Within an ML model of the study of adsorption in HSE06+D4 (starting from r2SCAN's structures), the (10-17) surface of Cu3TaSeS3 (R3m) is found to have a HSE06-D4 E$_{ad}$ of H of 0.7 eV.
Within ML-RPBE, a (1 1 1)-oriented surface of CaPd$_{3}$Sb$_{2}$ (C2/m) is found to have an E$_{ad}$ of H using RPBE of 0.0 eV.